# Approximate values from a learned model (not simulated directly)

Ba3P4O13 (P1, #1) was studied in ML-hybrid DFT (HSE06), where its high-frequency dielectric constant ε∞ equals 2.56. ScIn(PO4)2 (I-4m2, #119) was studied in ML-DFT (r2SCAN), where its high-frequency dielectric constant ε∞ equals 3.36. B2O3NH3 (P1, #1) was studied in ML-DFT (r2SCAN), where its clamped-ion permittivity ε∞ computed with the r2SCAN functional equals 2.60. Cs3Al3OSe4S (P-1, #2) was studied in ML-DFT (r2SCAN), where its high-frequency dielectric constant ε∞ equals 3.42. Th2MgAg2NF17 (P2_12_12_1, #19) was studied in ML-hybrid DFT (HSE06), where its high-frequency dielectric constant ε∞ equals 2.27. Pb5(PO4)3Br (Cmc2_1, #36) was studied in ML-r2SCAN and HSE06, where its high-frequency dielectric constant ε∞ equals 3.85. Ba3TeO5Cl2 (P-31c, #163) was studied in ML-DFT (r2SCAN), where its high-frequency dielectric constant ε∞ equals 3.13. CaFeSeO6 (P312) was studied in ML-r2SCAN+U and PBEsol+U, where its high-frequency dielectric constant ε∞ equals 6.64. Ra6Lu2Al4O15 (P2/c) was studied in ML-DFT (r2SCAN), where its clamped-ion permittivity ε∞ computed with the r2SCAN functional equals 3.63. CdAl3Sb5 (P2_1, #4) was studied in ML-hybrid DFT (HSE06), where its high-frequency dielectric constant ε∞ equals 12.1. Sr4TeSeS2 (P2/m) was studied in ML-hybrid DFT (HSE06), where its high-frequency dielectric constant ε∞ equals 4.65. C9H7FO (P-1) was studied in ML-DFT (r2SCAN), where its clamped-ion permittivity ε∞ computed with the r2SCAN functional equals 2.92. Ba(PF6)2 (P-4m2, #115) was studied in ML-hybrid DFT (HSE06), where its high-frequency dielectric constant ε∞ equals 1.86. CuMg7Hg8O16 (C2/m, #12) was studied in ML-DFT (r2SCAN), where its clamped-ion permittivity ε∞ computed with the r2SCAN functional equals 4.90. AgScS2 (R-3m, #166) was studied in ML-DFT (r2SCAN), where its clamped-ion permittivity ε∞ computed with the r2SCAN functional equals 7.32. Li3YbTa2O8 (P-3m1) was studied in ML-DFT (r2SCAN), where its high-frequency dielectric constant ε∞ equals 3.24.